Predictions of a model fitted to DFT for possibly hypothetical materials:

Rh3SnZn4 (P4/mmm, tetragonal) was studied in ML-r2SCAN, where its elastic constant C44 equals 74.7 GPa.
Ba3Ga2 (P4/mbm, tetragonal) was studied in ML-r2SCAN, where its elastic constant C44 equals 12.4 GPa.
ErCu2Si (Pnma, orthorhombic) was studied in ML-r2SCAN, where its elastic constant C44 equals 69.7 GPa.
SnNb3S6 (P6_322, hexagonal) was studied in ML-r²SCAN+rVV10, where its elastic constant C44 equals 33.5 GPa.
Y7Al4Ga2Sn15 (P2_1/m, monoclinic) was studied in ML-r2SCAN, where its elastic constant C44 equals 38.7 GPa.
Y4TiIr5 (P4/mmm, tetragonal) was studied in ML-r2SCAN, where its elastic constant C44 equals 56.2 GPa.
Within ML-r2SCAN, ScSbO3 (C2/c, monoclinic) is found to have an elastic constant C44 of 52.7 GPa.
LaZn3Ga (I4mm) was studied in ML-r2SCAN, where its elastic constant C44 equals 60.4 GPa.
Within ML-r2SCAN, CdAg6Cl4F8 (Pm) is found to have an elastic constant C44 of 11.0 GPa.
C15H19NO2 (P-1, triclinic) was studied in ML-r²SCAN+rVV10, where its elastic constant C44 equals 6.8 GPa.
Hf3As4 (C2/m, monoclinic) was studied in ML-r2SCAN, where its elastic constant C44 equals 76.9 GPa.
Within ML-r²SCAN+U, CuZn14NiO16 (P4/mmm, tetragonal) is found to have an elastic constant C44 of 96.2 GPa.